crystal  space group  system  theory  remark  result
PrCu2Ge2  I4/mmm  -  ML-r2SCAN  -  colour CIELAB (L*) 75
Ce3CoC4  Immm  -  ML-r2SCAN  -  daylight through a 10 nm film 29 %
Sr3AsP  P21/c  -  ML-r2SCAN+rVV10  -  distance to the next conduction band 0.3 eV
ErV$_{3}$MoBrO$_{11}$  P$\bar{1}$  O$_\text{Br}$ center, growth conditions giving the lowest defect formation energy  ML-r2SCAN with HSE06 band edges  further charges may be stable  formation energy with Fermi level at valence band top (charge +1) 0.9 eV
Sr$_{2}$Ga$_{6}$RePd  Cmcm  -  ML-r2SCAN  -  interband ε2 (0.75 eV) 36
Pb$_{2}$Si$_{7}$O$_{18}$  P$\bar{1}$  V$_\text{Pb}^{0}$ center, lead chemical potential at its upper limit  ML-r2SCAN  -  unrelaxed formation energy 10 eV
Y$_{2}$ScNb$_{2}$Pd$_{4}$  F$\bar{4}$3m  -  ML-r2SCAN  -  hydrostatic bulk modulus 120 GPa
CsMnF$_{3}$  P6$_{3}$/mmc  -  ML-r2SCAN+U  -  electron mass (in the ab plane) 0.5 m_e
amorphous Ga$_{27}$Se$_{6}$Te$_{67}$  -  -  ML-r2SCAN+rVV10  a learned potential made the glass  mean coordination 3
CaIn5Ga  P4/mmm  -  ML-r2SCAN  -  transverse sound speed 1.4 km/s
Rb$_{3}$PaCa$_{2}$Te$_{6}$  C2/m  -  ML-r2SCAN+rVV10 shifted to the HSE06 gap  -  direct absorption at 589 nm 0 per μm
LaPtNbO$_{6}$  Pna2$_{1}$  300 K  ML-r2SCAN  -  median free path (heat carriers) 41 nm